Estimates for ideal, clean interfaces

| compound | functional | remark | ideal work of separation [J m-2] |
|---|---|---|---|
| orthorhombic ScGe(111)/hexagonal Nb3S4(11-20) | surrogate r2SCAN+rVV10 | - | 1.36 |
| monoclinic TaAs2(10-1)/rhombohedral Ti5Al2C3(0001) | surrogate r2SCAN+rVV10 | - | 3.38 |
| hexagonal Tc(10-10)/body-centered cubic Mo(100) | surrogate r2SCAN+rVV10 | - | 5.05 |
| B2 NdZn(100)/tetragonal MgSiAs2(001) | surrogate r2SCAN+rVV10 | this method failed a lab check: work of separation | 2.37 |
| CrB-type NiB(010)/tetragonal Ba2ZrO4(001) | surrogate r2SCAN+rVV10 | this method failed a lab check: work of separation | 0.88 |
| face-centered cubic Pt(100)/rhombohedral RbTmO2(10-11) | surrogate r2SCAN+rVV10 | this method failed a lab check: work of separation | 0.77 |
| Fm-3m Na2Se(111) on Fm-3m LaP(100) | surrogate r2SCAN+rVV10 | - | 0.54 |
| cubic NiAl(110)/trigonal La2O3(0001) | surrogate r2SCAN+rVV10 | this method failed a lab check: work of separation | 1.02 |
| P6/mmm VB2(10-12) on P63/mmc C(0001) | surrogate r2SCAN+rVV10 | - | 1.07 |
| B35 CoSn(10-10)/scheelite-type CaWO4(101) | surrogate r2SCAN+rVV10 | this method failed a lab check: work of separation | 0.85 |
| B2 YbIn(110)/hexagonal HfB2(11-20) | surrogate r2SCAN+rVV10 | - | 2.82 |
| A15 W(100)/cubic ThN(110) | surrogate r2SCAN+rVV10 | - | 3.52 |
| hexagonal Ti2AlC(0001)/cubic GaN(111)A | surrogate r2SCAN+rVV10 | this method failed a lab check: work of separation | 5.27 |
| Cmcm ScGe(010) on P-3m1 MgCl2(0001) | surrogate r2SCAN+rVV10 | this method failed a lab check: work of separation | 0.25 |
| cubic Sc4C3(100)/B1 NaH(100) | surrogate r2SCAN+rVV10 | - | 1.05 |
| L12-ordered CuAu3(100)/rhombohedral Pd20Te7(11-20) | surrogate r2SCAN+rVV10 | - | 2.47 |